Estimated by a model fitted to DFT

Formula; Theory; Remark; Work of separation [J/m²]
Pm-3m TmIn3(100) on P42/mnm Ti2N(110); ML-estimated r2SCAN+rVV10; -; 3.2
orthorhombic K2Se3(010) on a cubic BaSe(100) substrate; ML-estimated r2SCAN+rVV10; -; 0.4
P3121 GaPO4(10-10) on P42/mnm Bi2MgO6(101); ML-estimated r2SCAN+rVV10; -; 1.1
tetragonal NbAs(001) on a hexagonal V2AlC(0001) substrate; ML-estimated r2SCAN+rVV10; -; 4.8
P42/mnm RuO2(110) on Pa-3 PdAs2(100); ML-estimated r2SCAN+rVV10; -; 1.9
Fm-3m TiN(100) on P6/mmm YGa2(0001); ML-estimated r2SCAN+rVV10; -; 1.6
I4/mmm WSi2(001) on Cmce P(010); ML-estimated r2SCAN+rVV10; this method failed a lab check: work of separation; 1
Fd-3m ScNi2(100) on Cmc21 Cs2S3(010); ML-estimated r2SCAN+rVV10; this method failed a lab check: work of separation; 1.7
orthorhombic GdAlO3(001) on a cubic Xe(100) substrate; ML-estimated r2SCAN+rVV10; -; 0.2
Fm-3m K2Te(111) on R-3 CaPtF6(01-12); ML-estimated r2SCAN+rVV10; -; 0.7
rhombohedral KSmS2(10-14) on a tetragonal Ba3TiS5(001) substrate; ML-estimated r2SCAN+rVV10; -; 0.6
cubic K(100) on an orthorhombic HfSi(210) substrate; ML-estimated r2SCAN+rVV10; -; 0.7
P42/nmc HfO2(001) on P4/mmm K2PdCl4(001); ML-estimated r2SCAN+rVV10; -; 0.2
monoclinic ScTaO4(010) on a SiO2(001) [I-42d] substrate; ML-estimated r2SCAN+rVV10; -; 2.6
cubic PtSn2(111) on a cubic Mg2Ge(111) substrate; ML-estimated r2SCAN+rVV10; this method failed a lab check: work of separation; 1.5
I4/mcm TiSb2(112) on Fm-3m Al(111); ML-estimated r2SCAN+rVV10; -; 1.6